Task: estimate the ML-r2SCAN+rVV10 result for Im-3m Nb(110) on P-31m Ta2N(0001) (remark: this method failed a lab check).
Answer: interface separation energy 5.5 J m-2

Q: What does ML-r2SCAN+rVV10 give for hexagonal SrAg5(10-10)/cubic SrS(100) (remark: this method failed a lab check)?
A: The interface separation energy is 0.7 J m-2.

Q: What does ML-r2SCAN+rVV10 give for monoclinic Ta6S(001)/orthorhombic Ni2Si(001) (remark: this method failed a lab check)?
A: The interface separation energy is 4.8 J m-2.

Task: estimate the ML-r2SCAN+rVV10 result for rhombohedral Sb2Te3(0001)/tetragonal CoPt(001) (remark: this method failed a lab check).
Answer: interface separation energy 1.8 J m-2